These calculated values have been blurred a little, so none is exact.

Based on approximate r²SCAN, the upper limit of the migration energy for three-dimensional diffusion for interstitial Ru diffusion in La2O3 (P-3m1, No. 164, hexagonal, doubly positive) (remark: If the spin changes on the way, to 2 unpaired electrons, the barrier in r2SCAN could be as low as 2.71 eV; If the spin changes on the way, to 2 unpaired electrons, the barrier in HSE06 could be as low as 2.69 eV) is estimated at about 3.90 eV.
Modelling a Zn–Zn defect pair (Zn_In–Zn_In) in cubic In2O3 with approximate HSE, one finds that the complex binding energy (> 0 is attractive) for neutral defects is 1.2 eV.
Within approximate r²SCAN, the strongest segregation energy for Zn in Pd at 900 K comes to -0.41 eV.
When a Zn–Cu defect pair (Zn_Si–Cu_i) in diamond cubic Si (Fd-3m, No. 227) is treated with approximate r²SCAN, the (0/+1) defect level above the top of the valence band is about 0.0 eV.
In the case of the TaB2/In2AsP(110) metal-semiconductor junction (remark: this method failed a lab check: a barrier's change between two contacts on one III–V crystal; this method failed a lab check: a barrier's change between two nitrides or other such compounds on Si or Ge), the Schottky barrier to the conduction band from approximate r2SCAN with HSE06 band edges is about 0.32 eV.
The approximate r²SCAN value of the monovacancy formation energy for Ge migration by the vacancy mechanism in Cu (Fm-3m, fcc, on Cu's site, paired with a vacancy of Cu) is about 1.4 eV.
The short answer is that the approximate r²SCAN barrier to migration in the [0 0 1] direction for interstitial vanadium diffusion in SnO2 (P4_2/mnm, No. 136, rutile, net charge +4, unpaired electrons: 1) is 0.79 eV.
The strongest segregation energy that approximate r²SCAN assigns to Co with Au in solid solution (550 K) is about -1.45 eV.
Next is B migration by the interstitial mechanism in TiO2 (I41/amd, anatase, charge +3), where approximate HSE puts the migration energy (E_m) for three-dimensional transport at 1.08 eV.
The approximate r²SCAN data give the complex binding energy (> 0 is attractive) for C_Si^× + Vac_N^× -> (C_Si–Vac_N)^× for a C–vacancy defect pair (C_Si–Vac_N) in β-Si3N4 (remark: C_Si–v_N can rearrange into a lower defect) as about 2.4 eV.
What does approximate HSE give for the energy of segregation to the interface from within In0.5Al0.5As of Ge in place of Al, Ga or In at the interface of In0.5Al0.5As on In0.5Ga0.5As(001) (1.44×10¹⁴ per cm²)? -0.04 eV.
Approximate r2SCAN+rVV10 with HSE06 band edges | C2/c Lu2SiO5(10-1) on Pm-3m KHgF3(100) | valence band offset (Lu2SiO5 relative to KHgF3) | 0.70 eV
Turning to Tl in place of Ge or Si at the interface of Si0.75Ge0.25 on Si(001) (0.84×10¹⁴ per cm²) (remark: the alloy is an ordered stand-in), the approximate r²SCAN energy of segregation to the interface from within Si0.75Ge0.25 amounts to about 0.04 eV.
